# Predictions of a model fitted to DFT for possibly hypothetical materials

When the (0001) AlSi4P surface [P3m1] is calculated with ML-r2SCAN+rVV10, the IP is 4.82 eV.

We ran ML-r²SCAN on amorphous Zn23.9Zr10.7Ga8.1O57.4 (remark: a learned potential made the glass) and found that its ε(0) is 15.8.